These calculated values have been blurred a little, so none is exact

Within approximate hybrid DFT (HSE06), Sc at the Hf position neighboring Zr at the Hf position (Sc(Hf)–Zr(Hf)) in o-HfO2 (Pca21) is found to have a (+/0) thermodynamic transition level above the valence band edge of 0.6 eV.